Estimates, from a fitted model

pretty sure the ML-estimated formation enthalpy of Rb3As4F15 is -2.44 eV per atom
KBePH12O10? ML-estimated energy of formation is -1.54 eV/atom.
Moreover, V5C6 has an ML-estimated formation enthalpy of -0.62 eV atom⁻¹.
The ML-estimated enthalpy of formation ΔH_f of Rb2SeBr6 is generally given as -0.99 eV/atom.